Surrogate-model predictions for possibly hypothetical materials:

We ran ML-r²SCAN with HSE06's shift on amorphous Al35Li32H27Si6 oxide (remark: a learned potential made the glass; this method failed a lab check) and found that its estimated E_g (Tauc) is 5.85 eV.
When the (001) Ca2NiH4 surface (space group Pnma, no. 62) is calculated with ML-r2SCAN, the surface energy σ is 0.75 J m-2.